Values estimated by a neural network for materials that may not exist (not first-principles results).

BeHg2Te3 (Cc), temperature: 300
functional: ML-r2SCAN+rVV10
mean lattice thermal conductivity with one isotope of each element at 300 K by the Boltzmann equation in r2SCAN: 0.66 W/(m K)

SnCa2GeTe4 (P2_12_12)
functional: ML-r²SCAN
mean lattice thermal conductivity with one isotope of each element at 300 K by the Boltzmann equation in r2SCAN: 0.84 W/(m K)

Mo3MgTe4 (P-1), temperature: 300
functional: ML-r²SCAN
mean lattice thermal conductivity with one isotope of each element at 300 K by the Boltzmann equation in r2SCAN: 1.47 W/(m K)

Cs2SeC2 (P-3m1), at 300 K
functional: ML-r²SCAN
isotopically pure lattice thermal conductivity: 1.91 W/(m K)

V4Ca4Na5O17 (I-4), at 300 K
functional: ML-r2SCAN+U
isotopically pure lattice thermal conductivity: 1.29 W/(m K)

Nb14Si7GeTe2O56 (P2_1), at 300 K
functional: ML-r2SCAN+U
isotopically pure lattice thermal conductivity: 2.97 W/(m K)

CeNpS4 (P4/mmm)
functional: ML-r2SCAN+rVV10
mean lattice thermal conductivity with one isotope of each element at 300 K by the Boltzmann equation in r2SCAN: 6.2 W/(m K)

TiBaTeO6 (P312), temperature: 300
functional: ML-r²SCAN
mean lattice thermal conductivity with one isotope of each element at 300 K by the Boltzmann equation in r2SCAN: 4.8 W/(m K)

WSrO4 (P2/c), at 300 K
functional: ML-r²SCAN
isotopically pure lattice thermal conductivity: 3.3 W/(m K)

GaInO3 (P6_3cm)
functional: ML-r²SCAN
mean lattice thermal conductivity with one isotope of each element at 300 K by the Boltzmann equation in r2SCAN: 13.8 W/(m K)

Ca6As2PN (P2_1/c), at 300 K
functional: ML-r²SCAN
isotopically pure lattice thermal conductivity: 1.55 W/(m K)

ZnPoO4·H2O (P-1), at 300 K
functional: ML-r²SCAN
isotopically pure lattice thermal conductivity: 2.80 W/(m K)

CdTeO4 (P2/c), temperature: 300
functional: ML-r²SCAN
mean lattice thermal conductivity with one isotope of each element at 300 K by the Boltzmann equation in r2SCAN: 6.3 W/(m K)

V2Mg4O9 (P-3c1), at 300 K
functional: ML-r²SCAN
isotopically pure lattice thermal conductivity: 5.4 W/(m K)

CaBe3O4 (Cm)
functional: ML-r²SCAN
mean lattice thermal conductivity with one isotope of each element at 300 K by the Boltzmann equation in r2SCAN: 12.9 W/(m K)

VIn2Se2I2 (R-3m), temperature: 300
functional: ML-r2SCAN+rVV10
mean lattice thermal conductivity with one isotope of each element at 300 K by the Boltzmann equation in r2SCAN: 4.1 W/(m K)

AuCaF5 (P-1), at 300 K
functional: ML-r²SCAN
isotopically pure lattice thermal conductivity: 1.68 W/(m K)

Sn3Cu8ZnBa4Se16 (P-1), at 300 K
functional: ML-r2SCAN+rVV10
isotopically pure lattice thermal conductivity: 0.75 W/(m K)

SnPtSe4 (P2/m), at 300 K
functional: ML-r2SCAN+rVV10
isotopically pure lattice thermal conductivity: 15.1 W/(m K)

AlNiSc3S7 (P2), at 300 K
functional: ML-r²SCAN
isotopically pure lattice thermal conductivity: 3.19 W/(m K)

HgVCs3BrCl3O15 (P-1)
functional: ML-r²SCAN
mean lattice thermal conductivity with one isotope of each element at 300 K by the Boltzmann equation in r2SCAN: 0.48 W/(m K)

Pt4Zn5Mg3O16 (Cm), at 300 K
functional: ML-r²SCAN
isotopically pure lattice thermal conductivity: 17.7 W/(m K)

Li3Si3Ag7Hg3Se14 (Ibam), at 300 K
functional: ML-r2SCAN+rVV10
isotopically pure lattice thermal conductivity: 0.289 W/(m K)

NaGdNiWO6 (P21), at 300 K
functional: ML-r²SCAN
isotopically pure lattice thermal conductivity: 3.9 W/(m K)

NdP3O9 (C2/c)
functional: ML-r²SCAN
mean lattice thermal conductivity with one isotope of each element at 300 K by the Boltzmann equation in r2SCAN: 1.81 W/(m K)

WF4 (P2_1/c), at 300 K
functional: ML-r2SCAN+U+rVV10
isotopically pure lattice thermal conductivity: 3.3 W/(m K)

Mg3CaS4 (I-42m), at 300 K
functional: ML-r2SCAN+rVV10
isotopically pure lattice thermal conductivity: 9.4 W/(m K)

Mn2Si3Ag3Sn2Te10 (Cm), at 300 K
functional: ML-r2SCAN+rVV10
isotopically pure lattice thermal conductivity: 0.55 W/(m K)

Ca3SrSiN4 (I4_1/a)
functional: ML-r²SCAN
mean lattice thermal conductivity with one isotope of each element at 300 K by the Boltzmann equation in r2SCAN: 2.64 W/(m K)

InMgAgSe3 (Cm)
functional: ML-r²SCAN
mean lattice thermal conductivity with one isotope of each element at 300 K by the Boltzmann equation in r2SCAN: 1.29 W/(m K)

SnBe4MgTe2P8 (P2_1)
functional: ML-r²SCAN
mean lattice thermal conductivity with one isotope of each element at 300 K by the Boltzmann equation in r2SCAN: 13.2 W/(m K)

Ca5Ge2N6 (C2/c)
functional: ML-r²SCAN
mean lattice thermal conductivity with one isotope of each element at 300 K by the Boltzmann equation in r2SCAN: 1.67 W/(m K)